Learned estimates of DFT results for materials that may not exist (not calculations):

Ba₇CaB₄P₄Pd₂₄ (space group R-3m, No. 166) / ML-DFT-r2SCAN / formation energy -0.69 eV/atom